Crystal	Space group	Case	Method	Remark	Result
CsFeAlH6	P312	(10-12)-oriented surface	ML-r²SCAN+rVV10	-	surface energy σ 0.44 J m⁻²
Ho3Cu2Ga3	Cmcm	(001) surface	ML-r²SCAN	-	DFT-r2SCAN adsorption energy of atomic chlorine -2.97 eV
Ga0.5625Al0.4375Sb/In0.375Al0.625As0.6875Sb0.3125 on In0.3125Ga0.6875Sb(001)	-	-	ML-HSE06 + spin-orbit coupling	this method failed a lab check	valence band offset (Al0.4375Ga0.5625Sb relative to In0.375Al0.625As0.6875Sb0.3125) 0.25 eV
ZrPd2	Fd-3m	Pd and Zr on each other's sites, charge: 0	ML-r²SCAN	-	formation energy of a pair of neighbouring anti-site defects 1.15 eV
AuSb2Xe2F12	P-1	-	ML-r²SCAN+rVV10	-	me* 30 m₀
YCoO3 (yttrium orthocobaltite)	Pnma	(001)-oriented surface, from the bulk band edges	ML-HSE06	-	VBM depth below vacuum 6.75 eV
amorphous C0.35H0.34Si0.31 (2.288 g/cm3)	-	-	ML-r²SCAN+rVV10	a learned potential made the glass	elastic modulus 169 GPa
Pnma Ru4Si3(001) on F-43m ZnS(110)	-	-	ML-r²SCAN+rVV10 with HSE06 band edges	this method failed a lab check	n-type Schottky barrier height 1.48 eV
amorphous Sn0.86Mg0.11Ga0.03O1.875	-	-	ML-r²SCAN+rVV10	a learned potential made the glass	elastic modulus 129 GPa
K3Y2F9	R-3c	-	ML-HSE06	-	optical permittivity ε_opt 1.99
CrNiCu2	P4/mmm	neutral missing copper atom, Cu-rich conditions	ML-r²SCAN	-	ΔEf 1.35 eV
Ra2SrPuO6	P-6	-	ML-r²SCAN+U	-	incompressibility 85 GPa